Learned estimates of DFT results for real and hypothetical materials:

- Al2Hf2N [R-3m]: ML-r²SCAN room-temperature resistivity 28 μΩ·cm
- W5Si3/Si(110) metal-semiconductor junction: ML-r²SCAN with HSE06 band edges (remark: this method failed a lab check) n-type Schottky barrier 0.5 eV